Within ML-r2SCAN shifted to the HSE06 gap, CeHAs (P-6m2) is found to have a double refraction for 589 nm light of 0.39.
Ra2FeO3F (#129) was studied in ML-r2SCAN+U shifted to the HSE06 gap, where its double refraction for 589 nm light equals 0.036.
C3H8Fe4O2 (#14) was studied in ML-r2SCAN+rVV10 shifted to the HSE06 gap, where its double refraction for 589 nm light equals 0.43.
Na2NbF6 (#162) was studied in ML-r2SCAN shifted to the HSE06 gap, where its double refraction for 589 nm light equals 0.0113.
BaMgVF6 (#66) was studied in ML-r2SCAN+U shifted to the HSE06 gap, where its double refraction for 589 nm light equals 0.0092.
CdH2V2O7 (C2/c) was studied in ML-r2SCAN shifted to the HSE06 gap, where its double refraction for 589 nm light equals 0.134.
Within ML-r2SCAN+rVV10 shifted to the HSE06 gap, InAuCl3 (#12) is found to have a double refraction for 589 nm light of 0.61.
Within ML-r2SCAN+rVV10 shifted to the HSE06 gap, EuMgGeBr (#11) is found to have a double refraction for 589 nm light of 0.49.
Sr2Ca3Be4Cd6Se10 (#4) was studied in ML-r2SCAN shifted to the HSE06 gap + SOC, where its double refraction for 589 nm light equals 0.229.
Within ML-r2SCAN+rVV10 shifted to the HSE06 gap, Cs2VSeS2 (C2/m) is found to have a double refraction for 589 nm light of 0.44.
Ga3Si2AsC6 (#146) was studied in ML-r2SCAN+rVV10 shifted to the HSE06 gap, where its double refraction for 589 nm light equals 0.116.
Within ML-r2SCAN+rVV10 shifted to the HSE06 gap, Cs4Rb3KH8 (#166) is found to have a double refraction for 589 nm light of 0.0032.
Ag2IF (#129) was studied in ML-r2SCAN+rVV10 shifted to the HSE06 gap, where its double refraction for 589 nm light equals 0.090.
Within ML-r2SCAN shifted to the HSE06 gap, HfMoSO7 (#2) is found to have a double refraction for 589 nm light of 0.156.
Within ML-r2SCAN+rVV10 shifted to the HSE06 gap, Ca2AuN (#166) is found to have a double refraction for 589 nm light of 0.43.
C19H16N2O4 (#162) was studied in ML-r2SCAN+rVV10 shifted to the HSE06 gap, where its double refraction for 589 nm light equals 0.47.